Machine-learning estimates:

HfNBr (hafnium nitride bromide) (R-3m) by ML-r²SCAN and r²SCAN+rVV10 → phonon contribution to the static permittivity 6.8
TlGeF6 (P42/n) by ML-r²SCAN+U and HSE06 → phonon contribution to the static permittivity 6.6
NiSnO3 (P21/m) by ML-r²SCAN and r²SCAN+rVV10 → phonon contribution to the static permittivity 5.8
Na2Ag2PuSe4 (C2/m) by ML-r²SCAN and r²SCAN+rVV10 → phonon contribution to the static permittivity 6.9
neodymium sulfide (Nd10S19) (P42/n) by ML-r²SCAN and HSE06 → phonon contribution to the static permittivity 9.8
Sr5B5As3P2O25 (C2/c) by ML-r²SCAN → phonon contribution to the static permittivity 5.9
rubidium cobalt fluoride (Rb2CoF6) (Fm-3m) by ML-r²SCAN+U and HSE06 → phonon contribution to the static permittivity 2.27
NiTl2GeO5 (P-1) by ML-r²SCAN+U and HSE06 → phonon contribution to the static permittivity 13.2
Al2CuTe2IrSe3 (I-42d) by ML-r²SCAN → phonon contribution to the static permittivity 2.41
SrMg2(SbO4)2 (Cc) by ML-r²SCAN+U and HSE06 → phonon contribution to the static permittivity 8.3
potassium palladium sulfide (K2PdS2) (Immm) by ML-r²SCAN and r²SCAN+rVV10 → phonon contribution to the static permittivity 3.33
Ga4Sb3As (P-43m) by ML-r²SCAN and r²SCAN+rVV10 → phonon contribution to the static permittivity 1.46